Rough figures, taken from calculations and perturbed at random.

Approximate HSE06 | B in place of Al or Ga at the interface of Al0.5Ga0.5As on GaAs(001) (1.56×10¹⁴ per cm²) | dopant energy on the Ga sublattice deep inside GaAs, relative to the primary interface site | about -0.02 eV
Result for the Nb₃Au₂/O-terminated diamond(001) metal-semiconductor junction (remark: this method failed its lab check), approximate r2SCAN with HSE06 band edges level, p-SBH: about 2.59 eV.
Applied to CaTiO₃(010) contacted by Bi(0001) (remark: this method failed a lab check: a barrier's change between two metals on one substrate), approximate r2SCAN+rVV10 with HSE06 band edges gives the p-SBH as about 3.40 eV.
What does approximate HSE06 + SOC give for the conduction-band edge of GaSb above that of CdS₀.₇₅Te₀.₂₅ of the CdS₁₋ₓTeₓ (x = 0.25)/GaSb interface, strained to GaSb (110) (remark: this method failed a lab check: barrier for electrons)? about 0.64 eV.
The change in band lineup (In₀.₅Ga₀.₅As minus InP) obtained with approximate r2SCAN for As- or P-site Sb at the In₀.₅Ga₀.₅As-on-InP(001) interface (0.72×10¹⁴/cm²) is 0.00 eV.
Density functional theory with approximate HSE06 + SOC puts the conduction-band edge of In₀.₈₁₂₅Ga₀.₁₈₇₅Sb above that of Hg₀.₃₇₅Cd₀.₆₂₅Te for the HgₓCd₁₋ₓTe (x = 0.375)/InₓGa₁₋ₓSb (x = 0.8125) interface, strained to InSb (110) (remark: a layer has next to no gap; this method failed a lab check: barrier for electrons) at about -0.06 eV.
Our approximate HSE06 (VASP, unrelaxed, k points: 2) estimate of the segregation energy ΔE_seg vs. bulk for substitutional As on Si site 4 of plane 3, with 4 Si nearest neighbors, in sample 26 of an amorphous Ti₀.₅₀Si₀.₅₀ contact to Si is -0.2 eV.
